Estimates, from a fitted model

For each compound: ML-estimated relative permittivity; ML-estimated total thermal conductivity [W/(m K)]; ML-estimated volume per atom [Å³/atom]
BaSi₂(YO₄)₂: 11 2.2 13.64
PSe0.7S0.3: 8.0 1.8 25.2
Sr₂LaTaCu₂O₈: 35 2.6 12.86
Sr₅Ta₃.₇Nb₀.₃O₁₅: 35 1.6 13.37
Cl₂Se: 5.2 1.4 28.8
NdAl₃(CoO₃)₄: 14 6.0 9.05
CsAuBr4O12: 6.9 1.2 16.91
GdTiNbO6: 31 2.4 12.24
Pr₂Eu₃Rh₃Se₄O₂₀: 12 2.6 13.80
Ba₂GdAsO₆: 19 3.1 14.75
SmAl₂Br₄: 11 0.9 30.3
CsHSeO₃: 6.8 0.9 17.87
MnTeMoO₆: 14 1.7 13.60
Sr₄Y₃ErO₁₀: 18 1.5 15.65
Na3Sr2TaO6: 13 2.0 13.90
Na₃Y₂N₃: 17 6.2 15.43
MnCoV3N8: 15 9 11.57
R3 Mn₂NbO₆Pr: 27 1.8 12.38
Fm-3m Ba0.75Sr0.25O: 43 1.6 20.1
MgZrTa₂Ga₆Te₁₇: 20 0.8 30.4
Rb₇Se₃Cl₁₉: 7.1 0.69 27.9
Bi(PO2)3: 11 2.2 15.21
Ba₁.₈₅C₀.₁₅TaInLa₀.₀₃₆O₆.₀₅: 26 3.1 14.26
DyBSe₅Ge: 14 1.2 23.3
Ag₁.₈₅Na₀.₁₅WO₄: 11 0.76 14.39
Ag2O11P4: 6.8 2.0 12.87
Fe₀.₀₆Co₃B₁.₉₄O₆: 9 4.5 9.57
Ba₆Ge₆Se₂₄H₁₂: 10 1.2 24.1
AlSn: 31 27 24.4
DyWO4I: 11 2.1 18.52
GdTaSnO6: 20 4.5 12.81